Values estimated by a neural network for known or invented materials:

ML-r2SCAN+rVV10 run on (1 0 0)-oriented CaP4Te2 surface (Pnma), from the bulk band edges finished: ionization potential = 5.1 eV
an ML model of a learned potential run on melt-quenched amorphous SiLaAlOxNy (Si:La:Al = 76:14:10, O:N = 67:33) finished: density = 3.3 g/cm³
ML-r2SCAN+rVV10 run on Ba2Mg4HgGeAsP5 (P21/c) finished: mean electron mass = 0.5 electron masses
ML-r2SCAN+rVV10 run on P63/mmc TaS2(0001) on Fm-3m SrO(100), fit 2 (remark: this method failed a lab check) finished: work of separation = 0.6 J/m²
ML-r2SCAN run on K2PtCl4F2 (I4/mmm) finished: predicted band gap = 2.0 eV
ML-r2SCAN run on Sr6Pt2Ag (R3) finished: plasma frequency = 2.1 eV
ML-r2SCAN+rVV10 with HSE06 band edges run on P21/c LaTaO4(100) on a Cmcm BaPdS2(110) substrate, coincidence cell 2 finished: valence offset (film less substrate) = -2.6 eV
ML-r2SCAN+rVV10 run on melt-quenched amorphous In15Se85 (remark: a learned potential made the glass) finished: formation energy = -0.1 eV/atom
ML-r2SCAN+rVV10 run on IrCl6C3 (R-3c) finished: mean lattice thermal conductivity with one isotope of each element at 300 K by the Boltzmann equation in r2SCAN = 1.1 W/(m K)
ML-r2SCAN run on Sr2GeMoIr2O9 (P4/mmm) finished: shear modulus = 93 GPa
ML-r2SCAN+rVV10 and PBEsol+U run on CrSbS3 (Pnma) finished: electronic permittivity = 13
ML-r2SCAN+U run on Ba2AlVO6 (C2/m) finished: mean electron mass = 3 electron masses
ML-r2SCAN+D4 run on Ca3Sn15Te12Pb2Se8 (P63mc) finished: energy of formation = -0.6 eV per atom
ML-r2SCAN with HSE06 band edges run on Y2Si3PbO10 (Pmn21), Tl-for-Pb substitution (Tl_Pb), growth conditions giving the lowest defect formation energy (remark: further charges may be stable) finished: formation energy with Fermi level in mid gap = 0.1 eV
ML-r2SCAN+rVV10 with HSE06 band edges run on CdZnSe2 (P-4m2), Al-for-Zn substitution (Al_Zn) (remark: further charges may be stable) finished: transition level above valence band (+1/0) = 1.8 eV
ML-r2SCAN+rVV10 with HSE06 band edges run on Cs2KRbBeAs2 (P-1), Be-on-Rb antisite defect (Be_Rb), growth conditions giving the lowest defect formation energy (remark: further charges may be stable) finished: formation energy with Fermi level in mid gap = 1.7 eV
ML-HSE06 run on Ba5Si2N6 (C2/m), Tl on Ba's site (remark: further charges may be stable) finished: transition level above valence band (0/-1) = 0.8 eV
ML-r2SCAN+U run on Y3FeO6 (P21/c) finished: energy of formation = -3.4 eV per atom
ML-r2SCAN run on body-centered tetragonal In, single hafnium impurity atom finished: heat of solution from its element = 0.1 eV
ML-r2SCAN run on melt-quenched amorphous Al0.69La0.21Nb0.1O1.6 (remark: a learned potential made the glass) finished: static dielectric constant = 14
ML-r2SCAN+rVV10 run on Cs9Rb3Sr4Cd8Cl36 (P-3m1) finished: hole mass = 4 m_e
ML-HSE06 run on Ir23Ge3O3 (Cmm2) finished: predicted band gap = 0.0 eV
ML-r2SCAN run on C14 Laves phase ErRe2 finished: bulk modulus = 224 GPa
ML-r2SCAN run on Ta2Se (P63/mmc), one tantalum and one selenium atom with their lattice sites swapped, charge: 0 finished: energy to exchange two nearby atoms = 4.3 eV